Estimates from a network trained on simulations for known or invented materials

| Compound | Symmetry | Functional | Resistivity ρ at 300 K [μΩ·cm] |
|---|---|---|---|
| YAl7CrCo14 | Fmm2 | ML-r²SCAN | 55 |